# ML estimates for real and hypothetical materials

formula, space group, case, method, remark, IP [eV]
RbCd(SCP)3, P2_1/c, (010)-oriented surface, ML-DFT (r2SCAN), -, 5.25
Y3CrO6, R-3, (11-23)-oriented surface, ML-DFT (r2SCAN), -, 4.06
CaMnC2O6, C2/c, (110)-oriented surface, ML-r2SCAN+U, -, 6.00
PbBi2O5, Cmcm, (110)-oriented surface, ML-r2SCAN+rVV10, -, 5.59
LiY2OsO6, Fdd2, (100)-oriented surface, ML-DFT (r2SCAN), -, 4.27
CsH, Fm-3m, (100) surface, ML-DFT (r2SCAN), -, 3.44
Ba4Mo3S7, Fm-3m, (110)-oriented surface, ML-r2SCAN+rVV10, -, 2.85
Sn3Se7, P1, (101)-oriented surface, ML-r2SCAN+rVV10, -, 5.63
CdZn2Be2S5, C2, (100)-oriented surface, ML-r2SCAN+rVV10, -, 6.55
MgZr(SmO3)2, R-3, (01-12)-oriented surface, ML-DFT (r2SCAN), 4f levels left out, 5.26
Ba4Zn(CN2)4F2, P2_1/c, (100)-oriented surface, ML-DFT (r2SCAN), -, 5.48
NiPu(BO3)2, R-3, (10-14)-oriented surface, ML-DFT (r2SCAN), -, 6.00
K2ZrF6, Cmcm, (130)-oriented surface, ML-DFT (r2SCAN), -, 8.12
Y2GeI2, P-3m1, (0001)-oriented surface, ML-DFT (r2SCAN), -, 4.71
CaLaGa3S7, P2_1, (10-1)-oriented surface, ML-DFT (r2SCAN), -, 5.89
O6N4, P21/c, (10-2) surface, ML-r2SCAN+rVV10, -, 7.75
ZrSi2N4, P-3m1, (0001)-oriented surface, ML-DFT (r2SCAN), -, 6.64
Mg3BeCd8Hg8Se20, P2/c, (010)-oriented surface, ML-r2SCAN+rVV10, -, 5.82
SnSe, Pnma, (001)-oriented surface, ML-DFT (r2SCAN), -, 4.80
ZnGaSbS, R3m, (11-20)-oriented surface, ML-r2SCAN+rVV10, -, 5.02
Cs4MnBr6, P4/mnc, (210)-oriented surface, ML-r2SCAN+U+rVV10, -, 5.37
Ho3FeAlS7, P6_3, (10-10)-oriented surface, ML-DFT (r2SCAN), 4f levels left out, 4.97
PtSnS3, R-3, (01-12)-oriented surface, ML-r2SCAN+rVV10, -, 5.32
Hg2Ge3S8, C2/m, (100) surface, ML-r2SCAN+rVV10, -, 6.17